Surrogate-model predictions

1. α-quartz SiO2 (P3221), P on Si's site next to interstitial C: estimated HSE06 pair binding energy (P_Si(+1) + C_i(0) → P_Si–C_i(+1)) 0.7 eV
2. HfZrO4 (Pc), Ga_Zr-Cu_i pair, an ordered alloy: surrogate HSE06 binding energy of the pair in charge state -3 0.55 eV
3. wurtzite GaN (P63mc), Mn occupying one Ga site directly beside the K interstitial: ML-HSE06 binding energy for E_F pinned at mid-gap 0.71 eV
4. 2H-MoS2 (P63/mmc), Re_Mo-Ni_i pair: ML-predicted HSE06 binding energy (positive if they attract) (Re_Mo(+1) + Ni_i(+1) → Re_Mo–Ni_i(+2)) -0.55 eV
5. hexagonal BN, fluorine atom occupying a nitrogen site paired with a hydrogen atom at an interstitial site: ML-HSE06 binding energy when E_F lies at mid-gap 3.93 eV
6. zinc-blende BAs, Hf on B's site next to Mg on B's site: ML-estimated HSE06 equilibrium binding energy at mid-gap 0.41 eV
7. C (Fd-3m), Ag substituting for C next to Ga replacing a C atom: estimated HSE06 Fermi-level-dependent binding energy at the conduction band's bottom -1.63 eV
8. zinc-blende GaAs, I on As's site next to interstitial K: ML-predicted HSE06 binding energy associated with I_As(+2) + K_i(+1) → I_As–K_i(+3) -0.59 eV
9. HfO2 (Pca21), nearest-neighbour configuration of one Li atom in an interstitial position and Re on the Hf sublattice: ML-estimated HSE06 equilibrium binding energy at the conduction band's bottom 0.36 eV
10. 3C-SiC, S_C substitutional defect next to one S atom in place of a host C atom: ML-predicted HSE06 binding energy of the +4 complex -1.85 eV
11. zinc-blende GaP, Ca on Ga's site next to Te on P's site: ML-predicted HSE06 binding energy of the 0 complex 0.42 eV
12. C-type Y2O3, F atom occupying an O site paired with a P_Y substitution: ML-HSE06 equilibrium binding energy at mid-gap 0.15 eV
13. β-Ga2O3, lanthanum in place of one gallium atom next to a lithium atom at an interstitial site: ML-predicted HSE06 defect-pair binding energy for La_Ga(+1) + Li_i(+1) → La_Ga–Li_i(+2) -0.07 eV
14. bixbyite In2O3, vacancy left by a missing O atom next to the F interstitial: ML-HSE06 binding energy with pair and constituents neutral 3.04 eV
15. α-Al2O3, barium atom occupying an aluminum site next to indium in place of one aluminum atom: ML-predicted HSE06 binding energy, neutral complex from neutral partners 0.28 eV
16. rutile SnO2, S on O's site next to a vacancy of O: ML-predicted HSE06 binding energy (attraction positive) for S_O(+6) + v_O(+2) → S_O–v_O(+8) -2.62 eV
17. tetragonal GeO2, single F atom replacing O immediately neighbouring one Ta atom in place of a host Ge atom: surrogate HSE06 energy released by the reaction F_O(+1) + Ta_Ge(+1) → F_O–Ta_Ge(+2) -0.44 eV
18. zinc-blende ZnS, Ca on Zn's site next to Cd on Zn's site: ML-estimated HSE06 energy gain upon Ca_Zn(0) + Cd_Zn(0) → Ca_Zn–Cd_Zn(0) 0.03 eV
19. bulk 2H-WSe2, Br on Se's site next to Hf on W's site: estimated HSE06 binding energy (positive if they attract) (between neutral defects) 2.01 eV
20. wurtzite AlN (P63mc), one Li atom in an interstitial position immediately neighbouring C at an interstitial site: ML-predicted HSE06 binding energy for all-neutral constituents 3.42 eV
21. zinc-blende InP, vacant In site in the first coordination shell of a single Cl atom replacing P: surrogate HSE06 binding energy at E_F = the conduction band's bottom 2.39 eV
22. anatase TiO2 (I41/amd), substitutional La on the Ti site with Al at a site normally held by Ti as its nearest neighbour: ML-estimated HSE06 binding energy evaluated at mid-gap 0.07 eV
23. diamond cubic Si (Fd-3m), interstitial Cr next to interstitial vanadium (V, which isn't a vacancy): ML-HSE06 binding energy (Cr_i⁰ + vanadium_i⁰ ⇌ (Cr_i-vanadium_i)⁰, > 0 is attractive) 1.11 eV
24. monoclinic ZrO2 (P21/c), Ga_O-N_i complex: ML-estimated HSE06 neutral-state association energy 2.45 eV
25. β-Si3N4, nearest-neighbor pair of a vacancy on the Si site and a Cd_Si substitution: estimated HSE06 binding energy of the complex formed via Cd_Si(-1) + v_Si(0) → Cd_Si–v_Si(-1) 1.73 eV
26. In0.5Ga0.5As, with In and Ga in alternate (001) planes (the real alloy is mostly random), nearest-neighbour configuration of a single Ga vacancy and Sr substituting for In: ML-predicted HSE06 complex binding energy with E_F at the conduction band's bottom -0.14 eV
27. rock-salt MgO, nearest-neighbor pair of F in place of one O atom and a Ba atom occupying a Mg site: ML-HSE06 binding energy (positive if they attract) (Ba_Mg(+1) + F_O(+1) → Ba_Mg–F_O(+2)) -0.04 eV
28. B4 ZnO, As on Zn's site next to interstitial Cl: ML-HSE06 binding energy of the pair in charge state +1 0.19 eV
29. tetragonal SrTiO3, substitutional Se on the O site and Fe substituting for Ti on neighbouring sites: ML-HSE06 E_B (neutral) 0.56 eV
30. cubic Sc2O3 (Ia-3), nearest-neighbor pair of an extra, interstitial Ni atom and a Mg_Sc substitution: ML-estimated HSE06 energy released by the reaction Mg_Sc(-1) + Ni_i(0) → Mg_Sc–Ni_i(-1) 0.37 eV
31. zinc-blende SiGe (F-43m), Be substituting for Si with O on the Ge sublattice as its nearest neighbour, an ordered alloy: ML-estimated HSE06 charge-neutral pair binding energy 2.89 eV
32. hexagonal La2O3, Y at a La site beside an In atom occupying a La site: surrogate HSE06 binding energy of the pair in charge state -2 0.13 eV